Machine-learning estimates, not calculations

| Formula | Space group | System | Theory | Result |
|---|---|---|---|---|
| bixbyite In2O3 | Ia-3 | N at an O site beside a Cd atom occupying an In site | ML-estimated HSE06 | pair binding energy (Cd_In(-1) + N_O(0) → Cd_In–N_O(-1)) 0.13 eV |
| quartz-type GeO2 | - | nearest-neighbor pair of Ga replacing a Ge atom and Be substituting for Ge | surrogate HSE06 | binding energy (positive if they attract) (Be_Ge(-2) + Ga_Ge(-1) → Be_Ge–Ga_Ge(-3)) -1.51 eV |
| 4H-SiC | - | first-neighbour pair formed by one Se atom in place of a host Si atom and a single Mg atom replacing Si | surrogate HSE06 | complex binding energy for total charge 0 2 eV |
| hafnon, HfSiO4 | - | nearest-neighbor pair of Sn in place of one Si atom and Cl on the O site | ML-predicted HSE06 | pair binding energy for a Fermi level at the valence band's top 0.53 eV |
| C-type Sc2O3 | - | nearest-neighbor pair of a W_Sc substitution and N on the O site | estimated HSE06 | binding energy (positive if they attract) (N_O(-1) + W_Sc(+1) → N_O–W_Sc(0)) 1.02 eV |
| C | Fd-3m | As on C's site next to interstitial Na | estimated HSE06 | reaction energy gain for As_C(0) + Na_i(+1) → As_C–Na_i(+1) 0.37 eV |
| alpha-Al2O3 | R-3c | tin replacing an aluminum atom beside fluorine substituting for oxygen | ML-HSE06 | charge-conserving binding energy for F_O(+1) + Sn_Al(+1) → F_O–Sn_Al(+2) -0.59 eV |
| bulk 2H-MoS2 | - | first-neighbour pair formed by Ba substituting for Mo and one B atom in place of a host Mo atom | ML-HSE06 | binding energy (positive if they attract) (between neutral defects) 1.96 eV |
| α-quartz SiO2 | - | As on Si's site next to Te on O's site | ML-HSE06 | binding energy (positive if they attract) (As_Si(+1) + Te_O(+1) → As_Si–Te_O(+2)) -0.15 eV |
| HfZrO4 | Pc | Al on Zr's site next to As on O's site, an ordered alloy | estimated HSE06 | binding energy (attraction positive) for Al_Zr(-1) + As_O(-1) → Al_Zr–As_O(-2) 0.48 eV |
| wurtzite GaN | - | substitutional Ca on the Ga sublattice next to a Ge atom occupying a Ga site | ML-HSE06 | energy lowering upon pairing, Ca_Ga(-1) + Ge_Ga(+1) → Ca_Ga–Ge_Ga(0) 0.56 eV |
| CuAu-type InGaAs2 | - | Cu on In's site next to F on As's site, an ordered alloy | ML-predicted HSE06 | binding energy with the Fermi level at mid-gap 1.65 eV |
| ZrSiO4 | I41/amd | 1NN complex of one Be atom in an interstitial position with a single Al atom replacing Zr | ML-HSE06 | charge-conserving binding energy for Al_Zr(-1) + Be_i(+2) → Al_Zr–Be_i(+1) 1.66 eV |
| crystalline InGaZnO4, with Ga and Zn ordered in rows | - | complex of a Mg_Zn substitution and selenium at an oxygen site | ML-predicted HSE06 | energy gain upon Mg_Zn(0) + Se_O(+1) → Mg_Zn–Se_O(+1) -0.09 eV |
| β-Si3N4 | P63/m | Al substituting for Si paired with an O_i interstitial | estimated HSE06 | energy lowering upon pairing, Al_Si(0) + O_i(+1) → Al_Si–O_i(+1) 0.81 eV |
| monoclinic HfO2 | P21/c | interstitial carbon beside copper at a hafnium site | ML-estimated HSE06 | binding energy (positive if they attract) (Cu_Hf(-3) + C_i(0) → Cu_Hf–C_i(-3)) 1.59 eV |
| bulk hexagonal BN | - | carbon on the nitrogen site paired with magnesium replacing a boron atom | ML-estimated HSE06 | neutral complex dissociation energy 1.25 eV |
| cubic BAs | - | Ni_i-O_i pair | estimated HSE06 | energy released by the reaction Ni_i(0) + O_i(0) → Ni_i–O_i(0) 0.34 eV |
| Si2N2O | Cmc21 | nearest-neighbor pair of a carbon interstitial and iron substituting for silicon | surrogate HSE06 | binding energy of the +1 complex 2.11 eV |
| rutile TiO2 | - | Se on O's site next to interstitial K | ML-estimated HSE06 | binding energy (positive if they attract) (Se_O(0) + K_i(+1) → Se_O–K_i(+1)) 0.03 eV |
| germanium | - | nearest-neighbour configuration of substitutional B on the Ge site and the Ni interstitial | estimated HSE06 | binding energy (positive if they attract) (B_Ge(-1) + Ni_i(0) → B_Ge–Ni_i(-1)) 0.18 eV |
| m-ZrO2 | - | nearest-neighbour pair of a single Ga atom replacing O and F occupying one O site | surrogate HSE06 | binding energy (positive if they attract) (Fermi level at the conduction band's bottom) 0.7 eV |
| zinc-blende GaSb | - | Al_Ga-Zr_Ga pair | ML-predicted HSE06 | binding energy (positive if they attract) (between neutral defects) 0 eV |
| wurtzite AlN | - | one Fe atom in place of a host Al atom and an interstitial Co atom side by side | ML-predicted HSE06 | binding energy when E_F lies at mid-gap 0.67 eV |